# Surrogate-model predictions for possibly hypothetical materials

ML-r²SCAN+rVV10 with HSE06 band edges gives P43212 SiO2(001) on I4/mmm Ba2HfS4(110) a valence band offset of SiO$_{2}$ with respect to Ba$_{2}$HfS$_{4}$ of -2.8 eV.
ML-r²SCANh gives C$_{2}$O$_{7}$Ta$_{2}$ in Fd-3m an enthalpy of formation of -2.0 eV atom⁻¹.
ML-DFT (r2SCAN) gives Cd$_{4}$Te$_{5}$Zn in R3m a predicted E$_{gap}$ of 1.2 eV.
ML-DFT (r2SCAN) predicts that crystalline AuPt on amorphous HfO2 (remark: a learned potential made the glass) has an ideal work of separation with unrelaxed surfaces of 1.0 J/m2.
ML-DFT (r2SCAN) gives ErTa5Rh4 in P4/mmm an enthalpy of formation of -0.4 eV atom⁻¹.
ML-r²SCAN+rVV10 gives the BaI$_{2}$(H$_{2}$O)$_{2}$ bilayer (remark: this method failed a lab check) an ideal work of separation of 0.44 J/m2.
ML-DFT (r2SCAN) gives CuMn$_{3}$Se$_{4}$ in P-43m a predicted E$_{gap}$ of 0.0 eV.
ML-r²SCAN+rVV10 predicts that ErMg(100) [Pm-3m] deposited on Cu$_{2}$O(110) [Pn-3m] (remark: this method failed a lab check) has a work of separation W$_{sep}$ of 4.9 J/m2.
ML-DFT (r2SCAN) predicts that gadolinium indate in Pnma (300 K) has an isotopically pure lattice thermal conductivity of 2.4 W/m-K.
ML-hybrid DFT (HSE06) gives amorphous As51Y34Mg15 oxynitride with 27% N (remark: a learned potential made the glass) a predicted energy gap including band tails of 3.8 eV.
ML-r²SCAN+rVV10 predicts that the (001) surface of Hf2PtCu3 in P4mm has a surface energy γ of 2.3 J/m2.
ML-DFT (r2SCAN) gives the (100) surface of Hf6AsPO in P21/c an electron work function of 3.8 eV.